Estimated by a model fitted to DFT

α-Ti2Se(100) covered by cubic V3Si(110) was studied in ML-r2SCAN+rVV10, where its work of separation equals 3.98 J/m².